# Machine-learning estimates for materials that may not exist (not calculations)

When the interface between Ga(010) and LiNbO<sub>3</sub>(11−20) is calculated with ML-r2SCAN+rVV10 (remark: this method failed a lab check), the W<sub>ad</sub> (capped at 2γ_metal) is 0.80 J m-2.